Compound  Method  Remark  Work of separation W$_{sep}$ without relaxation [J m⁻²]
ScPb on amorphous ZrO2  ML-DFT-r2SCAN  a learned potential made the glass  2.6
Zn3Mo on amorphous ZrO2  ML-DFT-r2SCAN  a learned potential made the glass  1.1
interface between largely disordered ScV and a-ZrO$_2$, interfacial oxygen 2 nm⁻²  ML-DFT-r2SCAN  a learned potential made the glass  4.9
Re3Lu on amorphous HfO2 with 4.5 O/nm² between them  ML-DFT-r2SCAN  a learned potential made the glass  3.8
interface between crystalline HfWC$_2$ and a-SiO$_2$  ML-DFT-r2SCAN  a learned potential made the glass  1.1
interface between Pt$_3$Mg and a-SiO$_2$  ML-DFT-r2SCAN  a learned potential made the glass  1.1
interface between crystalline Zr$_3$W and a-HfSiO$_4$, interfacial oxygen 2 nm⁻²  ML-DFT-r2SCAN  a learned potential made the glass  2.6
interface between largely disordered Hf$_3$Ni and a-HfSiO$_4$, interfacial oxygen 7 nm⁻²  ML-DFT-r2SCAN  a learned potential made the glass  2.6
HfCr on amorphous Al2O3  ML-DFT-r2SCAN  a learned potential made the glass  3.5
interface between crystalline Mo$_3$ZrC$_4$ and a-HfO$_2$  ML-DFT-r2SCAN  a learned potential made the glass  1.6
interface between NiPt and a-HfO$_2$, interfacial oxygen 4.5 nm⁻²  ML-DFT-r2SCAN  a learned potential made the glass  2.3
interface between Mn$_3$Au and a-Al$_2$O$_3$  ML-DFT-r2SCAN  a learned potential made the glass  1.1